About these data: all values are estimated by a machine-learned model of the named method and are neither calculated nor measured. Some random noise has been added.

The value we adopt for the estimated r2SCAN dopant segregation energy (positive if the dopant prefers the semiconductor interior to every interface site) of the amorphous Sc0.9Al0.1O1.5/Si(001) interface with a substitutional Sn atom (remark: an idealized interface; a learned potential made the glass) is -0.14 eV.
Going by estimated HSE06, the binding energy for a pair of adjacent defects in bulk 2H-MoS2 comprising B substituting for Mo and one Cu atom in place of a host Mo atom (remark: all defects neutral) should be 1.1 eV.
Note that the estimated r2SCAN+rVV10 relaxed adhesion energy (work per area to split the interface, minimized over which surface keeps the impurity) for the interface between Pt3Sn(111) and SiO2(0001) (quartz structure) containing F at a dose of 8.5e14 cm^-2 (remark: this method failed a lab check: a work of adhesion's change between two substrates) is 0.35 J/m².
With estimated r2SCAN+rVV10, the impurity-modified work of separation for In2O3(110) (bixbyite structure) coated with Au(001), with Si impurities at 5.5e14 cm⁻² at the boundary (remark: this method failed a lab check: a work of adhesion's change between two substrates) is 1.9 J/m².
According to estimated HSE06, the pairing energy (isolated neutral defects minus neutral pair, positive if bound) for the Ni_Cd substitutional defect and Ca on the Cd sublattice in adjacent positions in the zinc-blende CdTe lattice equals 0.6 eV.
The estimated HSE06 number for the association energy (energy released on pairing, with all species neutral) of Te occupying one P site adjacent to interstitial vanadium in GaP is 0.2 eV.
Turning to the complex formed when a single Ni interstitial joins a complex of one vacancy and four Zn on adjoining lattice sites in silicon, the estimated HSE06 interstitial detachment energy (cost of moving the added interstitial far from the cluster, all species neutral) amounts to 1.83 eV.
Turning to a defect pair in rutile TiO2 with As on the O sublattice next to Pt on the Ti sublattice, the estimated HSE06 complex binding energy (sum of the two neutral formation energies minus that of the neutral pair) amounts to 1.4 eV.
For the pair stabilization energy (energy saved by combining two neutral defects into a neutral complex) for substitutional B on the La site and Cl at an interstitial site in adjacent positions in the La2O3 (P-3m1) lattice, the estimated HSE06 value is 1.2 eV.
If you need the association energy (energy released on pairing, with all species neutral) for a single B interstitial and F substituting for Se side by side in WSe2 (P63/mmc), estimated HSE06 gives about 3.0 eV.
For the relaxed interfacial work of separation for the Cr(110)-on-LiCl(001) (rock salt structure) interface carrying a sheet density of 1.4e15 C atoms per cm² (remark: this method failed a lab check: a work of adhesion's change between two substrates), the estimated r2SCAN+rVV10 value is 0.2 J/m².
Note that the estimated HSE06 pair binding energy (neutral charge states, negative if unbound) for the nearest-neighbour pair of an interstitial Zn atom and Ni at a site normally held by Al in θ-Al2O3 is about 3.21 eV.
